compound; space group; system; method; remark; result
In0.125Ga0.875As/In0.4375Ga0.5625P heterojunction, strained to GaAs0.357Sb0.643 (001); -; -; ML-HSE06 with spin–orbit coupling; this method failed a lab check; hole barrier from the first layer into the second 0.34 eV
amorphous Zr81Al10Si9 oxynitride with 35% N; -; -; ML-r²SCAN+rVV10; a learned potential made the glass; Young's modulus 147 GPa
magnesium fluoride (MgF2); P42/mnm, No. 136; F-site Cl (Cl_{F}); ML-hybrid DFT (HSE06); further charges may be stable; transition level above valence band (+1/0) 1.61 eV
Ca4Ni3C4N; C2/m; (001) surface; ML-DFT (r2SCAN); -; work function 2.18 eV
AuGaSiF6; P1, No. 1; -; ML-DFT (r2SCAN); -; shear modulus 12.7 GPa
Ba2Ni4Ga3Si; P-4m2, No. 115; -; ML-hybrid DFT (HSE06); -; estimated band gap 0.00 eV
MgIrTaO6; R3m, No. 160; -; ML-DFT (r2SCAN); -; energy of formation -2.12 eV per atom
Ca3Co3N8; Cm, No. 8; -; ML-hybrid DFT (HSE06); -; estimated band gap 0.31 eV
SrAg5(0001) [P6/mmm] on top of Bi2Se3(0001) [R-3m]; -; -; ML-r²SCAN+rVV10; this method failed a lab check; work of separation 0.97 J/m²
Mg4Al5Co2Pd; P4/mmm, No. 123; -; ML-DFT (r2SCAN); -; shear modulus 52 GPa
Hf9Re4Al; P63/mmc, No. 194; -; ML-DFT (r2SCAN); -; estimated band gap 0.00 eV
TiNbGe; P4/nmm; -; ML-DFT (r2SCAN); -; bulk modulus 162 GPa
Ti8PTe4S3; Pmmm, No. 47; -; ML-DFT (r2SCAN); -; bulk modulus 96 GPa
film of Ir3Ta on a-Al2O3; -; -; ML-DFT (r2SCAN); "a learned potential made the glass; this method failed a lab check"; effective work function 4.66 eV
LiGaB2O5; Ima2, No. 46; -; ML-DFT (r2SCAN); -; bulk modulus 117 GPa
a-La0.9Ge0.1O1.13N0.28 deposited on 4H-SiC; -; -; ML-r²SCAN with hybrid band edges; "a learned potential made the glass; this method failed a lab check"; electron barrier 0.00 eV
Cs3Ho2Br9; R-3c, No. 167; -; ML-hybrid DFT (HSE06); 4f levels left out; estimated band gap 5.27 eV
RaNiO2; P3121, No. 152; -; ML-HSEsol; -; static permittivity 13.7
CuAl2 on 3C-SiC(001); -; -; ML-r²SCAN with HSE06 band edges; this method failed a lab check; electron barrier 0.45 eV
In0.3125Ga0.6875As/GaAs0.4375Sb0.5625 on InP(001); -; -; ML-HSE06 with spin–orbit coupling; this method failed a lab check; hole barrier from the first layer into the second -0.36 eV
AgPbSbS3; P21/c, No. 14; -; ML-DFT (r2SCAN); without LO-TO splitting; top optical phonon 313 cm⁻¹
HfSiS–ML GeSe interface; -; -; ML-r²SCAN+rVV10; -; unrelaxed work of separation 0.36 J/m²
film of Nb3Te on Si(001); -; -; ML-r²SCAN with HSE06 band edges; this method failed a lab check; electron barrier 0.40 eV
NbIr(101) [P4/mmm] deposited on Sr3Sn2O7(001) [Cmcm], fit 2; -; -; ML-r²SCAN+rVV10 with HSE06 band edges; this method failed a lab check; electron barrier 0.25 eV